Approximate values from a learned model for possibly hypothetical materials:

ML-r²SCAN+rVV10 gives amorphous In60Sn27Si13 oxide (remark: a learned potential made the glass) a formation energy of -1.94 eV/atom.
ML-r2SCAN gives amorphous Zr33W33Be24Mo10 (remark: a learned potential made the glass) a formation energy of 0.17 eV/atom.
ML-r²SCAN+rVV10 gives amorphous Al41B34Ba25 oxynitride with 11% N (remark: a learned potential made the glass) a formation energy of -2.84 eV/atom.
ML-r2SCAN predicts that Co74Zr15B11 glass (remark: a learned potential made the glass) has a formation energy of -0.03 eV/atom.
ML-r²SCAN+rVV10 predicts that amorphous Al2O3-La2O3-TiO2 (molar ratio 38.7:29.4:31.9) (remark: a learned potential made the glass) has a formation energy of -3.47 eV/atom.
ML-r²SCAN+rVV10 gives amorphous Y2O3-doped La2O3 (22 mol% Y2O3) (remark: a learned potential made the glass) a formation energy of -3.68 eV/atom.
ML-r²SCAN+rVV10 gives amorphous HfO2-La2O3-ZrO2-Sc2O3 (molar ratio 45.8:19.6:23.5:11.1) (remark: a learned potential made the glass) a formation energy of -3.76 eV/atom.
ML-r²SCAN+rVV10 predicts that amorphous In2O3-SnO2-Bi2O3 (molar ratio 31.6:52.9:15.4) (remark: a learned potential made the glass) has a formation energy of -1.72 eV/atom.
ML-r²SCAN+rVV10 predicts that amorphous ZrO2-MgO (molar ratio 86:14) (remark: a learned potential made the glass) has a formation energy of -3.59 eV/atom.
ML-r²SCAN+rVV10 gives amorphous ZnO-Ga2O3-SnO2 (molar ratio 57:21.2:21.8) (remark: a learned potential made the glass) a formation energy of -1.77 eV/atom.
ML-r²SCAN+rVV10 gives amorphous Al2O3-La2O3-HfO2-TiO2 (molar ratio 42.7:18.5:27.4:11.3) (remark: a learned potential made the glass) a formation energy of -3.47 eV/atom.
ML-r2SCAN predicts that Fe42P39Ta19 glass (remark: a learned potential made the glass) has a formation energy of -0.29 eV/atom.